# Predictions of a model fitted to DFT for real and hypothetical materials (not simulated directly)

Crystal & Space group & System & Method & Median relaxation time τ of the heat carriers [ps] \\
\hline
potassium protactinium niobium oxide K3PaNb2O9 & P-3m1, #164 & calculated at 300 K & ML-DFT-r2SCAN & 1.40 \\
MgBaSi2O6 & C2/c, #15 & calculated at 300 K & ML-DFT-r2SCAN & 7.1 \\
NiSc2O4 & Imma & at 300 K & ML-DFT-r2SCAN & 23.6 \\
CoO3CF & P4/nmm, #129 & calculated at 300 K & ML-r2SCAN+U & 3.46 \\